compound  space group  theory  estimated bandgap [eV]
lead titanium oxide PbTiO₄  I4̄  ML-HSE06  3.49
RbAuIF₂  C2/m  ML-HSE06  1.06